These calculated values have been blurred a little, so none is exact

compound & symmetry & case & functional & remark & result \\
\hline
monoclinic HfO2 & P2_1/c & Ba-Ti pair (BaHf–TiHf) & approximate HSE06 & - & Eb (positive means attraction) for Fermi level in the middle of the gap 1.01 eV \\
corundum (Al2O3) & - & C-F pair (CAl–FO) & approximate HSE06 & C_Al–F_O(-4) can rearrange into a lower defect; C_Al–F_O(-4) has rearranged away from the named sites; C_Al–F_O(-4) may not be converged; C_Al–F_O can rearrange into a lower defect; the host may rearrange around C_Al(-3) & Eb (positive means attraction) for (C_Al–F_O) (q = -4) from C_Al (q = -3) + F_O (q = -1) 5.36 eV \\